Values estimated by a neural network for materials that may not exist:

We ran ML-r²SCAN on intermetallic TmZn₃ (space group No. 62) and found that its formation energy from the elements is -0.40 eV/atom.